Estimated by a model fitted to DFT

h-BN (space group P63/mmc), Ca_B-Na_B pair by ML-estimated HSE06 -> defect-pair binding energy for Ca_B(-1) + Na_B(-1) → Ca_B–Na_B(-2) 1 eV
α-quartz SiO2, Sc_Si-Fe_i pair by ML-estimated HSE06 -> binding energy at E_F = the valence band's top 1.36 eV
polar orthorhombic HfO2, P on Hf's site next to Ta on Hf's site by surrogate HSE06 -> fixed-charge binding energy (q = -3) 0.54 eV
2H-AlN, Ta at a site normally held by Al and one Li atom in an interstitial position on neighbouring sites by ML-estimated HSE06 (remark: shallow levels aren't counted) -> depth of the 0/-1 level below the CBM 0.81 eV
θ-Al2O3 (space group C2/m), vacancy of Al next to interstitial Li by estimated HSE06 -> fixed-charge binding energy for v_Al(0) + Li_i(+1) → v_Al–Li_i(+1) 1.08 eV
zinc-blende BAs, mobile interstitial Ge, q = +2 by ML-r2SCAN -> activation energy for migration 2 eV
SiC, P on interstitial sites carrying total charge 0, 4H by estimated r2SCAN -> migration barrier 1.36 eV
monoclinic ZrO2, Fe at an interstitial site and a single Y atom replacing Zr on neighbouring sites by estimated HSE06 (remark: shallow levels aren't counted) -> +2/+1 charge-state transition energy above the VBM 1.88 eV